Machine-learning estimates for possibly hypothetical materials

CaBi2HfO8 (space group P2/m); ML-r²SCAN; phonon free energy Fph(50 K): 60 meV atom⁻¹
BaOAl4 (space group No. 63); ML-r²SCAN; reflectance at a wavelength of 650 nm: 59 %
Ba7HfZrSi7Pt8 (space group No. 152); ML-r²SCAN; reflectance at a wavelength of 650 nm: 47 %
CoF4 (space group P42/mnm); ML-r2SCAN+U+rVV10; phonon free energy Fph(1000 K): -252 meV atom⁻¹
Sn2Pt4Sr (space group No. 136); ML-r²SCAN; absorptive part of the interband relative permittivity at 1.25 eV: 25
Co2GaCuO6 (space group P1); ML-r2SCAN+U; universal elastic anisotropy (AU): 0.4
Ca3Y2Si2Pd2 (space group No. 189), neutral Ca vacancy defect; ML-r²SCAN; change in net magnetic moment per vacancy: 0.00 Bohr magnetons
YSc3P4 (space group Cmmm); ML-r²SCAN; absorptive part of the interband relative permittivity at 2 eV: 13
TiPd4Pt2Ga (space group P4/mmm); ML-r²SCAN; Poisson's ratio ν: 0.34
PtB12C2 (space group No. 8), at 300 K; ML-r²SCAN; specific-heat-weighted anharmonic phonon linewidth in percent of frequency: 0.3
K2CdGe2O6 (space group P-4b2); ML-r2SCAN + SOC; r2SCAN-calculated gap including spin-orbit effects: 3.2 eV
Mo2Ba3O7 (space group No. 9), at 300 K; ML-r2SCAN+U; percent of heat-carrying phonon scattering due to four-phonon processes: 6